Machine-learning estimates for materials that may not exist (not calculations)

ML-r2SCAN+rVV10 gives TiRu₂(101̄1) (P6₃/mmc) a work function of 4.27 eV.